Read every value below as a machine-learned estimate of what the stated method would give, not as a calculation or measurement. Some random noise has been added.

For A-type sesquioxide-type La2O3(0001) coated with La(001), with N at a coverage of 2/3 ML at the boundary (remark: this method failed a lab check: a work of adhesion's change between two substrates), the relaxed separation work (lower of the values for leaving the impurity on the film or on the substrate) at the ML-r2SCAN+rVV10 level of theory is 1.2 J/m2.
The ML-HSE06 functional places the binding energy (cost of moving the two defects far apart, all species neutral) for the Ni_i defect next to one Mn atom in an interstitial position in α-Al2O3 at 0.8 eV.
The predicted interfacial work of separation for a film of Al3Sc(111) on Ta2C(01-11) (anti-CdI2 structure) with Al at a coverage of 0.17 ML at the interface (remark: not checked against measurements), using ML-r2SCAN, is 2.6 J/m2.
At the ML-HSE06 level, the total association energy (energy released when the vacancy and all dopants come together, all species neutral) for a vacant site bordered by two C and one Sn in substitutional positions in Si is about 2.03 eV.
The ML-HSE06 functional places the binding energy (energy released when two neutral defects form a neutral pair) for the Co_Y substitutional defect directly beside the Au_i defect in bixbyite Y2O3 at 2.89 eV.
For a system consisting of the Pt_i defect at the interface of ZrGe2 on Si(001) (remark: an idealized interface), the ML-r2SCAN segregation energy (energy change on moving the dopant from inside the semiconductor to its most stable interface site) is about -1.70 eV.
What does ML-r2SCAN+rVV10 give for the relaxed work of separation of molybdenum disilicide-type WSi2(001) covered first with F at a coverage of 0.92 ML and then with Al3Sc(111) (remark: this method has passed no lab check, and failed one on pairs that react)? 0.3 J/m².
For the defect binding energy (pair and separate parts all uncharged, positive means bound) of interstitial H immediately neighbouring one H atom in an interstitial position in bulk 2H-MoS2, ML-HSE06 yields 1.08 eV.
ML-HSE06 | the nearest-neighbour pair of Ti at an interstitial site and Sb at a site normally held by Si in silicon | complex binding energy (sum of the two neutral formation energies minus that of the neutral pair) | 0.4 eV
If you need the pair binding energy for a single Mo interstitial and interstitial H on neighbouring sites in 3C-SiC (remark: all defects neutral), ML-HSE06 gives about 1.76 eV.
The predicted interfacial segregation energy (energy at the preferred interface site, taking the semiconductor interior as zero) for Zn substituting for Ge at an interface site in the CaSi/Ge(110) stack (remark: an idealized interface), using ML-r2SCAN, is -0.6 eV.
In the case of the defect in Ge made by adding Ru at an interstitial site to a dopant-vacancy complex of composition Sn2V, the neutral-interstitial binding energy from ML-HSE06 is 2.9 eV.
If you need the impurity-modified work of separation for the Pb(111)-on-rhombohedral trifluoride-type AlF3(01-12) interface carrying H impurities at 1.0e15 cm⁻² (remark: this method failed a lab check: a work of adhesion's change between two substrates), ML-r2SCAN+rVV10 gives 0.3 J/m2.
